# Output of a DFT surrogate (not simulated directly)

Q: What does ML-r2SCANh give for Sr2InVO6 (strontium indium vanadium oxide) (P1)?
A: The total (electronic + ionic) dielectric constant is 31.7.

Q: What does ML-r2SCAN and PBEsol+U give for Sr8Ir3PbO20 (R3)?
A: The total (electronic + ionic) dielectric constant is 20.6.

Task: estimate the ML-r2SCAN result for ZrBa2SbO6 (R3).
Answer: total (electronic + ionic) dielectric constant 35.0

Task: estimate the ML-HSE06 result for HfLaAsO6 (P212121).
Answer: total (electronic + ionic) dielectric constant 17.5

Task: estimate the ML-r2SCAN result for SrF2 (strontium fluoride) (Pnma).
Answer: total (electronic + ionic) dielectric constant 8.9

Q: What does ML-r2SCAN+U and PBEsol+U give for MgSb2O4 (P42/m)?
A: The total (electronic + ionic) dielectric constant is 9.8.

Q: What does ML-r2SCAN+rVV10 give for BaAu2SnSe4 (barium gold tin selenide) (C2221)?
A: The total (electronic + ionic) dielectric constant is 13.2.

Q: What does ML-r2SCAN and HSE06 give for BaPtO3 (barium platinum oxide) (P63/mmc)?
A: The total (electronic + ionic) dielectric constant is 14.8.

Task: estimate the ML-r2SCANh result for KAlSnSe4 (potassium aluminum tin selenide) (I-4).
Answer: total (electronic + ionic) dielectric constant 8.2

Q: What does ML-HSE06 give for InGaLuGdS6 (I41/a)?
A: The total (electronic + ionic) dielectric constant is 14.8.

Q: What does ML-r2SCAN give for CdGeTeO6 (R-3)?
A: The total (electronic + ionic) dielectric constant is 10.4.

Q: What does ML-r2SCAN give for C17H10F4N2 (P-1)?
A: The total (electronic + ionic) dielectric constant is 3.85.